| Compound | Symmetry | System | Functional | Remark | Result |
|---|---|---|---|---|---|
| Mg2Zn4In3P3Se6 | P3m1 | - | ML-DD-r2SCANH with spin-orbit coupling | - | predicted E_gap 1.63 eV |
| UInBa₂O₆ | No. 87 | - | ML-r2SCAN+U | - | shear modulus of elasticity 58 GPa |
| BaSrAuSi3 | Fmmm | (311) surface | ML-r2SCAN | - | surface formation energy 0.81 J/m2 |
| amorphous Zr₀.₆₆Ta₀.₃₄O₂.₁₇ | - | - | ML-r2SCAN with HSE06's shift | a learned potential made the glass; this method failed a lab check | predicted band gap energy by the Tauc method 4.84 eV |
| rhombohedral KDyS₂(101̄1) grown on triclinic In₄Sn₃O₁₂(001) | - | - | ML-r2SCAN+rVV10 | this method failed a lab check | work of interfacial separation 1.14 J/m2 |
| Li2SrThSe4 | Cc | - | ML-r2SCAN+rVV10 | - | effective mass (holes) 1.21 mₑ |
| K2Cr2AsS3 | R-3m | - | ML-r2SCAN | - | predicted E_gap 0.00 eV |
| PuCoRbO₄ (110) surface | No. 105 | - | ML-r2SCAN | - | valence band maximum below the vacuum level 3.85 eV |
| ZrIr₂ on top of AlGaSb₂(001) | - | - | ML-r2SCAN | - | interfacial energy γ 0.73 J/m2 |
| CaGa2O4 | P21/c | Cl on O's site, in the growth that favours it most | ML-r2SCAN with HSE06 band edges | further charges may be stable | formation energy with the Fermi level at midgap 0.63 eV |
| ZrCaSi | No. 129 | - | ML-r2SCAN | - | shear modulus of elasticity 35.6 GPa |
| W₂Ni₃Ti₁₈Se₁₅N₁₂ | No. 123 | - | ML-r2SCAN | - | bulk modulus B_0 114 GPa |
| YLu7Ta9BiO37 | I-42d | - | ML-r2SCAN and HSE06 | - | static relative permittivity 31.9 |
| Ca2ScNbO6 | R3 | - | ML-r2SCAN | - | static relative permittivity 25.4 |
| CdSr₅S₆ | No. 12 | - | ML-r2SCAN | - | bulk modulus B_0 54 GPa |
| C₉H₁₂N₆OS (010) surface | No. 2 | - | ML-RPBE | - | ΔE_CH₃* (RPBE) 1.51 eV |